Estimated by a model fitted to DFT

## bulk 2H-MoS2, substitutional As on the S site paired with substitutional P on the Mo site at nearest-neighbour distance
ML-estimated HSE06 results
charge-conserving binding energy for As_S(0) + P_Mo(-1) → As_S–P_Mo(-1): 0.44 eV